Values estimated by a neural network for materials that may not exist

Q: What does ML-DFT-r2SCAN give for C₈H₇Br₃N₂O₃ in P-1?
A: The ΔEf is -0.22 eV per atom.